Q: What does ML-r²SCAN give for Cu2CaO3 [Pmmn]?
A: The electron band mass is 3.1 m0.